Approximate values from a learned model for materials that may not exist (not first-principles results):

[ML-r²SCAN with HSE06's shift] amorphous Ge14S73Se13 (remark: a learned potential made the glass; this method failed a lab check): predicted Tauc gap = 2.26 eV
[ML-r2SCAN meta-GGA] LaTi2Rh2 [I4/mmm, no. 139]: incompressibility = 121 GPa
[ML-HSE06 hybrid DFT] HgCdTeSe [I212121, no. 24]: predicted band gap = 0.53 eV
[ML-r2SCAN meta-GGA] AgAsS2 [P21, no. 4]: valence-band hole effective mass = 1.13 m_e
[ML-r²SCAN with hybrid band edges] amorphous GaInO3 on GaN (remark: a learned potential made the glass; this method failed a lab check): conduction band offset of GaInO3 with respect to GaN = -1.02 eV
[ML-HSEsol] MnBe2N3H3Te [Cmc21, no. 36]: static dielectric constant = 7.2
[ML-r²SCAN with HSE06 band edges] Lu(SeO3)F [P21/m], Cl on O's site (remark: further charges may be stable): (0/+1) thermodynamic transition level above the valence band edge = 2.27 eV
[ML-r²SCAN+rVV10] TiSe2/1L-PtSe2: unrelaxed W_sep = 0.28 J/m2
[ML-r²SCAN with HSE06 band edges] CaSiO3 [C2/c], Tm on Ca's site (remark: further charges may be stable; 4f levels left out): (0/+1) thermodynamic transition level above the valence band edge = 6.13 eV
[ML-HSE06 hybrid DFT] CoBiF3 [P-1, no. 2]: ε_∞ = 4.36
[ML-r2SCAN meta-GGA] La3Cu2In7 [Cmmm, no. 65]: predicted band gap = 0.00 eV
[ML-r2SCAN meta-GGA] Ta [P6/mmm, no. 191], isolated Mn solute atom: ΔH_sol (elemental solute reference) = 0.14 eV
[ML-HSE06 hybrid DFT] Sr2Mg3S5 [C2/m, no. 12]: predicted band gap = 3.53 eV
[ML-r2SCAN meta-GGA] Ba4AcNb2FeO12 [C2/m, no. 12]: valence-band hole effective mass = 3.8 m_e
[ML-r2SCAN meta-GGA] NaTaN2 [Pmmn]: effective mass of electrons = 0.47 m_e
[an ML model of a dielectric-dependent hybrid with spin–orbit coupling] Sr0.5Pb0.5SnO3/LaScO3 interface, (001) orientation, at the in-plane lattice constant of KNbO3 (remark: this method failed a lab check): valence band offset of Sr0.5Pb0.5SnO3 with respect to LaScO3 = 0.48 eV